Machine-learning estimates, not calculations

compound	symmetry	case	theory	remark	result
3C-SiC	-	interstitial Ni, q = +2	surrogate r2SCAN	-	migration barrier 2.77 eV
α-quartz SiO2	-	substitutional Hf on the Si sublattice paired with substitutional Re on the Si sublattice	ML-estimated HSE06	shallow levels aren't counted	+2/+1 level, VBM-referenced 1.74 eV
monoclinic ZrO2	-	interstitial Cu atom paired with Mg at a site normally held by Zr at nearest-neighbour distance	surrogate HSE06	-	binding energy of the neutral pair 6.06 eV
monoclinic HfO2	-	Ba on Hf's site next to Li on Hf's site	ML-predicted HSE06	shallow levels aren't counted	transition level for -1/-3 relative to the VBM 1.96 eV
theta-Al2O3	-	Ge on Al's site next to Se on O's site	estimated HSE06	shallow levels aren't counted	location of ε(+2/+1) above the valence band edge 0.57 eV
bixbyite Y2O3	-	diffusing Al interstitials [-1]	ML-predicted r2SCAN	-	rate-limiting migration barrier 1.49 eV
wurtzite ZnO	-	Cu on the Zn site next to Re on the Zn site	ML-estimated HSE06	-	binding energy (positive if they attract) (Cu_Zn(0) + Re_Zn(+3) → Cu_Zn–Re_Zn(+3)) 0.14 eV
Si	Fd-3m	H migration by the vacancy mechanism, diamond-cubic, on Si's site, paired with a vacancy of Si, charge +1	ML-predicted r2SCAN	-	migration barrier 1.56 eV
alpha-SnO	-	W_Sn-Cr_i complex	surrogate HSE06	shallow levels aren't counted	transition level above valence band (+2/+1) 0.43 eV
zircon-type HfSiO4	-	C on Hf's site next to Ta on Si's site	surrogate HSE06	-	binding energy in the neutral charge state 2.51 eV
quartz-type GeO2	-	first-neighbour pair formed by substitutional C on the O site and an extra F atom between lattice sites	estimated HSE06	-	binding energy (positive if they attract) (C_O(0) + F_i(-1) → C_O–F_i(-1)) 0.82 eV
wurtzite AlN	-	Y on Al's site next to interstitial C	ML-HSE06	shallow levels aren't counted	+4/+2 thermodynamic level (from VBM) 0.74 eV
In0.5Ga0.5As, with In and Ga in alternate (001) planes (the real alloy is mostly random)	-	1NN complex of N on the As sublattice with an interstitial Cr atom	ML-HSE06	-	binding energy when E_F lies at the conduction band's bottom 0.38 eV
InGaZnO4	P2/m	nearest-neighbour pair of Fe occupying one Ga site and Ti at a site normally held by Zn, an ordered alloy	ML-estimated HSE06	-	energy lowering upon pairing, Fe_Ga(-1) + Ti_Zn(+2) → Fe_Ga–Ti_Zn(+1) 0.88 eV
zinc-blende CdTe	F-43m	Y at a Cd site beside Mg substituting for Cd	ML-estimated HSE06	-	binding energy with pair and constituents neutral 0.04 eV
ceria (CeO2)	Fm-3m	complex of a missing Ce atom and a Ni atom at an interstitial site	estimated HSE06	-	complex binding energy for total charge 0 3.53 eV
diamond	-	complex of N replacing a C atom and interstitial Na	surrogate HSE06	-	binding energy (positive if they attract) (Fermi level at the valence band's top) -1.13 eV
anatase TiO2	-	complex of a C_O substitution and a F_i interstitial	estimated HSE06	shallow levels aren't counted	transition level for +4/+3 relative to the VBM 2.24 eV
GaN	P63mc	Ag_int^+1, wurtzite	surrogate r2SCAN	-	activation energy for migration 0.76 eV
hexagonal La2O3	-	one B atom in place of a host La atom adjacent to one F atom in an interstitial position	estimated HSE06	-	fixed-charge binding energy (q = -3) 0.37 eV
monoclinic Ga2O3	-	vacancy of O next to interstitial Co	estimated HSE06	shallow levels aren't counted	transition level above valence band (+3/+2) 2.09 eV
zinc-blende GaAs	-	single Fe atom replacing Ga next to the Zn_Ga substitutional defect	ML-predicted HSE06	shallow levels aren't counted	-1/-2 charge-state transition energy above the VBM 0.81 eV
cubic In2O3	-	Si in place of one O atom next to substitutional Ti on the In sublattice	ML-estimated HSE06	shallow levels aren't counted	position of the +1/0 level above the VBM 2.19 eV
β-Si3N4	-	Be on the Si sublattice next to Be on the Si sublattice	ML-estimated HSE06	-	binding energy associated with Be_Si(0) + Be_Si(0) + h⁺ → Be_Si–Be_Si(+1) 1.28 eV